# A fitted model's guesses for possibly hypothetical materials

formula & symmetry & case & theory & remark & result \\
\hline
rhombohedral phosphorus (P) & R$\bar{3}$m & isolated Ge solute atom & ML-r2SCAN+rVV10 & - & solution energy E$_{sol}$ (elemental solute reference) 0.46 eV \\
CuAu2O4 & C2/c & - & ML-DFT-r2SCAN & - & bulk modulus K 113 GPa \\
SrVO$_{3}$ on top of F-terminated diamond(001) & - & - & ML-r2SCAN with HSE06 band edges & this method failed a lab check & n-type Schottky barrier height 0.87 eV \\
monoclinic Mo$_{2}$CoPt$_{8}$ intermetallic & C2/m & - & ML-DFT-r2SCAN & - & ΔE$_{f}$ -0.21 eV/atom \\
tetragonal Rh$_{2}$PtAl$_{3}$ intermetallic & P4/mmm & - & ML-DFT-r2SCAN & - & electrical resistivity at 300 K 10.0 μΩ-cm \\
monoclinic Li$_{3}$La$_{9}$RuS$_{3}$O$_{13}$ & P2/c & - & ML-DFT-r2SCAN & - & ΔE$_{f}$ -3.09 eV/atom \\
trigonal YbCaMn$_{2}$Ga$_{2}$ intermetallic & P$\bar{3}$m1 & - & ML-DFT-r2SCAN & - & plasma energy 2.50 eV \\
rhombohedral Sr$_{2}$Hf$_{4}$Mg$_{2}$S$_{9}$O$_{3}$ & R3 & neutral O vacancy, oxygen chemical potential at its upper limit & ML-DFT-r2SCAN & - & formation enthalpy 6.47 eV \\
V3(PO4)4 & P21/c & - & ML-r2SCAN+U & - & modulus of rigidity 50 GPa \\
CoCuIr4O8 & Fdd2 & - & ML-r2SCAN+U & - & ΔE$_{f}$ -0.80 eV/atom \\
NaZrO3 & R-3 & - & ML-G0W0 with spin-orbit coupling & - & estimated VBM–CBM gap 6.31 eV \\
AuBeAl & F-43m & (210) surface & ML-r2SCAN+rVV10 & - & WF 4.53 eV \\
orthorhombic yttrium zinc nickel arsenide Y$_{9}$Zn$_{3}$Ni$_{14}$As$_{14}$ & Pmc2$_{1}$ & (100) surface & ML-DFT-r2SCAN & - & E$_{ads}$(N) from r2SCAN -0.55 eV \\
monolayer α-In$_{2}$Se$_{3}$ (octahedral In down) in contact with Bi(01$\bar{1}$2) & - & - & ML-r2SCAN+rVV10 & - & unrelaxed work of separation W$_{sep}$ 0.38 J m-2 \\
Hf12S23 & P1 & neutral Hf vacancy, Hf-rich & ML-DFT-r2SCAN & - & formation enthalpy 2.44 eV \\
monoclinic Cs$_{2}$K$_{2}$Al$_{2}$S$_{2}$O$_{3}$ & C2/m & - & ML-TASK & - & estimated VBM–CBM gap 5.09 eV \\